# Output of a DFT surrogate for known or invented materials (not calculations)

| Crystal | Symmetry | Method | Result |
|---|---|---|---|
| (C<sub>6</sub>H<sub>18</sub>Br<sub>2</sub>)Cl<sub>2</sub> | P-1, No. 2 | ML-r2SCAN+rVV10 shifted to the HSE06 gap | RI at 589 nm 1.64 |
| BaCa<sub>10</sub>Mg<sub>2</sub>Cu<sub>3</sub>Rh | P-4m2, No. 115 | ML-r²SCAN | magnetic moment per atom 0.007 μB/atom |
| ScMgZr6 | Amm2 | ML-r²SCAN | cohesion energy 4.95 eV/atom |
| Ti<sub>3</sub>ZnRh<sub>2</sub>Al<sub>3</sub> | P-62m, No. 189 | ML-r²SCAN | interband imaginary permittivity ε″ at 1 eV 50.7 |